Machine-learning estimates, not calculations

formula	space group	case	functional	remark	result
wurtzite GaN	P63mc	I_N substitution paired with substitutional Nb on the Ga sublattice	surrogate HSE06	shallow levels aren't counted	ε(+2/0) referenced to the valence band edge 2.88 eV
Y3Al5O12	Ia-3d	B_i [-1], garnet	ML-predicted r2SCAN	-	migration barrier 1.26 eV
monoclinic ZrO2	P21/c	Si_O-Si_Zr complex	surrogate HSE06	-	binding energy for Si_O(0) + Si_Zr(0) → Si_O–Si_Zr(0) 2.32 eV
β-Ga2O3	-	Nb on Ga's site next to interstitial Mn	ML-HSE06	-	binding energy (positive if they attract) (between neutral defects) 0.37 eV
quartz-type GeO2	-	P_Ge substitutional defect paired with C on the Ge sublattice at nearest-neighbour distance	ML-HSE06	shallow levels aren't counted	+2/+1 thermodynamic level below the CBM 5.25 eV
sapphire (Al2O3)	-	Lu substituting for Al with the Sn-on-Al substitution as its nearest neighbour	ML-estimated HSE06	shallow levels aren't counted	ε(+1/-1) above the valence band maximum 5.7 eV
4H-SiC	P63mc	gallium in place of one carbon atom paired with zinc in place of one carbon atom	surrogate HSE06	-	fixed-charge binding energy for Ga_C(-1) + Zn_C(0) → Ga_C–Zn_C(-1) 0.89 eV
ZnS	-	Ta_Zn-V_Zn pair in the 0 charge state, zinc-blende	ML-r2SCAN	-	kinetic barrier to long-range diffusion 1.65 eV
zinc-blende InP	-	nearest-neighbor pair of Mg substituting for In and As at an In site	ML-estimated HSE06	-	fixed-charge binding energy (q = +1) 0.6 eV
zinc-blende GaAs	-	As_Ga-P_Ga complex	surrogate HSE06	-	binding energy at E_F = the valence band's top -0.95 eV
bixbyite Y2O3	-	Na_Y substitutional defect as a nearest neighbour of a vacancy left by a missing Y atom	ML-predicted HSE06	shallow levels aren't counted	0/-1 thermodynamic level (from VBM) 1.34 eV
hexagonal BN	-	substitutional P on the B site next to an interstitial Cr atom	ML-estimated HSE06	-	binding energy (positive if they attract) (Fermi level at the valence band's top) -3.05 eV
bixbyite In2O3	Ia-3	complex of a single Zr atom replacing In and one Ni atom in an interstitial position at nearest-neighbour separation	ML-estimated HSE06	shallow levels aren't counted	(+2/+1) level measured from the valence band maximum 1.97 eV
polar orthorhombic HfO2	-	nearest-neighbor pair of an O_i interstitial and K replacing a Hf atom	ML-HSE06	shallow levels aren't counted	transition level above valence band (-1/-3) 1.98 eV
CuAu-I ordered InGaAs2	-	Cl_As-Sn_In pair, an ordered alloy	ML-estimated HSE06	shallow levels aren't counted	+2/+1 thermodynamic level (from VBM) 0.03 eV
wurtzite zinc oxide	-	pair made of a cobalt interstitial and a vanadium interstitial	surrogate hybrid DFT (HSE06)	shallow levels aren't counted	charge-state transition level (+5/+4) under the CBM 2.01 eV
C	Fd-3m	As_C substitution next to a Cu atom at an interstitial site	surrogate HSE06	-	binding energy (positive if they attract) (As_C(+1) + Cu_i(-1) → As_C–Cu_i(0)) 2.1 eV
β-Si3N4	P63/m	Ge on Si's site next to interstitial Fe	ML-predicted HSE06	shallow levels aren't counted	+1/0 ionization level above the VBM 2.98 eV
crystalline InGaZnO4, with Ga and Zn ordered in rows	-	Li on In's site next to Mg on In's site	ML-predicted HSE06	-	binding energy at E_F = the conduction band's bottom -0.73 eV
alpha-quartz SiO2	P3221	P on O's site next to interstitial N	surrogate HSE06	shallow levels aren't counted	E(0/-1) − E_VBM 5.8 eV
cubic ZnTe	-	Mg_Zn-H_i pair	ML-predicted HSE06	shallow levels aren't counted	ε(+1/-1) referenced to the valence band edge 1.15 eV
hexagonal La2O3	-	single Zn atom replacing La with a single Ti atom replacing La as its nearest neighbour	estimated HSE06	shallow levels aren't counted	+3/+2 thermodynamic level (from VBM) 0.03 eV
bixbyite Sc2O3	-	nearest-neighbor pair of a missing O atom and Be substituting for Sc	surrogate HSE06	shallow levels aren't counted	+1/0 level relative to the VBM 4.23 eV
silicon	-	C_i-Na_i complex	ML-HSE06	-	pair binding energy (C_i(-1) + Na_i(+1) → C_i–Na_i(0)) 1.07 eV
germanium	-	Mn interstitial in the 0 charge state	ML-estimated r2SCAN	-	rate-limiting migration barrier 0.31 eV
sphalerite-type CdTe	-	In on Cd's site next to Mo on Cd's site	estimated HSE06	-	binding energy (positive if they attract) (Fermi level at mid-gap) 0.08 eV
TaC	Fm-3m	vacancy-mediated selenium diffusion, rock-salt, on C's site, paired with a vacancy of C	ML-estimated r2SCAN	-	diffusion barrier 4.17 eV
zinc-blende BAs	-	nearest-neighbour configuration of a single In atom replacing B and an empty As lattice site	ML-HSE06	-	fixed-charge binding energy for In_B(0) + v_As(-1) → In_B–v_As(-1) 2.24 eV
wurtzite BeO	-	Ca on Be's site next to interstitial O	ML-predicted HSE06	-	energy lowering upon pairing, Ca_Be(0) + O_i(+1) → Ca_Be–O_i(+1) 1.21 eV
2H-WSe2	P63/mmc	Si on W's site next to Zr on W's site	ML-HSE06	shallow levels aren't counted	transition level below conduction band (-1/-2) 0.84 eV
AlAs	F-43m	W atom at an interstitial site in the 0 charge state, zinc-blende	ML-r2SCAN	-	migration energy 1.53 eV
YF3	Pnma	mobile interstitial S, q = -2, orthorhombic	ML-predicted HSE06	-	migration enthalpy 1.16 eV